Output of a DFT surrogate for possibly hypothetical materials:

Compound & Space group & Theory & Result \\
\hline
cubic Rb$_3$KAg$_2$Fe$_2$F$_{12}$ & Pn$\bar{3}$m, #224 & ML-r2SCAN, quasi-harmonic to first order & direction-averaged linear expansion coefficient α$_L$(300 K) computed with the r2SCAN functional 24.2 ppm/°C \\
AgZn2Ga3 & Fddd & ML-r²SCAN & α$_V$/3 at 300 K 23.4 ppm/°C \\
Ba5GeN2 & P-62c & ML-r2SCAN+rVV10, quasi-harmonic to first order & direction-averaged linear expansion coefficient α$_L$(300 K) computed with the r2SCAN functional 16.5 ppm/°C \\
SrY2Ir10Rh5 & P6/mmm & ML-r²SCAN & α$_V$/3 at 300 K 7.7 ppm/°C \\